Surrogate-model predictions

| Formula | Functional | Remark | Work of separation [J/m²] |
|---|---|---|---|
| P212121 BeO2H2(001) on R3m GeTe(11-20) | surrogate r2SCAN+rVV10 | - | 0.34 |
| cubic TiRu(100) covered by body-centered tetragonal In(001) | surrogate r2SCAN+rVV10 | - | 3.13 |
| I4/mmm WSi2(110) on P42/mnm TiO2(101) | surrogate r2SCAN+rVV10 | this method failed a lab check: work of separation | 1.82 |
| rhombohedral Ni₃S₂(101̄1) covered by cubic YbHg(110) | surrogate r2SCAN+rVV10 | - | 1.97 |
| Mg(0001) on Pd2Si(10−11) (Fe2P structure) | surrogate r2SCAN+rVV10 | this method has passed no lab check, and failed one on pairs that react | 2.37 |
| P41212 Ti5Si4(001) on Fm-3m Rh(100) | surrogate r2SCAN+rVV10 | - | 5.41 |
| Pt(111)/Ta-terminated CuAl2-type Ta₂B(001) interface | surrogate r2SCAN+rVV10 | this method has passed no lab check, and failed one on pairs that react | 6.01 |
| rhombohedral NaLuS₂(101̄4) covered by tetragonal BaTiO₃(110) | surrogate r2SCAN+rVV10 | - | 0.83 |
| I-42m V3S(110) on I41/amd WB(001) | surrogate r2SCAN+rVV10 | - | 4.2 |
| perovskite Ti₃AlC(111) covered by β-Mo₂N(001) | surrogate r2SCAN+rVV10 | - | 4.06 |
| monoclinic Pd₅B₂(100) covered by AlB2-type YSi₂(101̄1) | surrogate r2SCAN+rVV10 | - | 2.92 |
| Fe(110)/CuAl2-type Ta₂Si(112) interface | surrogate r2SCAN+rVV10 | this method has passed no lab check, and failed one on pairs that react | 4.38 |
| rutile CoF₂(100) covered by rhombohedral RbLaO₂(101̄4) | surrogate r2SCAN+rVV10 | - | 0.61 |
| rhombohedral KPrO₂(101̄4) covered by A15 Nb₃Au(100) | surrogate r2SCAN+rVV10 | this method failed a lab check: work of separation | 1.35 |
| orthorhombic Pd₃S(001) covered by orthorhombic YSi(111) | surrogate r2SCAN+rVV10 | - | 3.02 |
| rhombohedral Sb₂TeSe₂(0001) covered by orthorhombic Ru₅Si₃(010) | surrogate r2SCAN+rVV10 | this method failed a lab check: work of separation | 1.28 |
| hexagonal Re(101̄0) covered by hcp Os(101̄0) | surrogate r2SCAN+rVV10 | - | 7.63 |
| cubic LaNi₂(100) covered by NaTl-type LiGa(111) | surrogate r2SCAN+rVV10 | - | 1.82 |
| Au(111) on GaPO4(01−12) (berlinite structure) | surrogate r2SCAN+rVV10 | this method failed a lab check: a work of adhesion's change between two substrates | 0.36 |
| V(110)/ilmenite-type ZnTiO₃(101̄4) interface | surrogate r2SCAN+rVV10 | this method failed a lab check: a work of adhesion's change between two substrates | 3.18 |
| Pm-3m FeCo(110) on Pbcm CaNb2O4(010) | surrogate r2SCAN+rVV10 | this method failed a lab check: work of separation | 1.33 |
| hexagonal CaAgAs(0001) covered by hexagonal InN(0001)A | surrogate r2SCAN+rVV10 | - | 1.75 |
| I4/mmm MoSi2(101) on Pm-3m RuAl(100) | surrogate r2SCAN+rVV10 | - | 5.93 |
| P63/mmc Ti2InN(10-10) on R3m NiS(10-11) | surrogate r2SCAN+rVV10 | - | 1.79 |
| rhombohedral PdCoO₂(011̄5) covered by L12 ThRh₃(100) | surrogate r2SCAN+rVV10 | - | 3.17 |
| tetragonal Hf₂Si(101) covered by orthorhombic FeAl₆(100) | surrogate r2SCAN+rVV10 | - | 3.53 |
| TiN(001)/V-terminated A15-type V₃Si(111) interface | surrogate r2SCAN+rVV10 | this method has passed no lab check, and failed one on pairs that react | 2.99 |
| rock-salt TmN(100) covered by rhombohedral KPrO₂(101̄4) | surrogate r2SCAN+rVV10 | - | 0.74 |
| cubic LaSn₃(111) covered by cubic YB₆(111) | surrogate r2SCAN+rVV10 | - | 1.15 |
| cubic RhSi(110) covered by B2 TbMg(110) | surrogate r2SCAN+rVV10 | - | 2.94 |
| orthorhombic BaGeO₃(001) covered by cubic YSb(100) | surrogate r2SCAN+rVV10 | this method failed a lab check: work of separation | 1 |
| bcc Nb(100) covered by cubic Sc₃InN(111) | surrogate r2SCAN+rVV10 | - | 2.95 |